Estimates for ideal, clean interfaces

{"formula": "NiSi (001)/TaON (100)", "xc": "ML-estimated r²SCAN+rVV10", "remark": "this method failed a lab check: work of separation", "work of separation [J/m²]": 1.73}
{"formula": "BaHCl (001)/B2O3 (01-11)", "xc": "ML-estimated r²SCAN+rVV10", "work of separation [J/m²]": 0.4}
{"formula": "Fm-3m Co(100) on F-43m GaP(110)", "xc": "ML-estimated r²SCAN+rVV10", "remark": "this method failed a lab check: work of separation", "work of separation [J/m²]": 2.78}
{"formula": "TaNi3 (001)/Sr4P2O (101)", "xc": "ML-estimated r²SCAN+rVV10", "remark": "this method failed a lab check: work of separation", "work of separation [J/m²]": 2.05}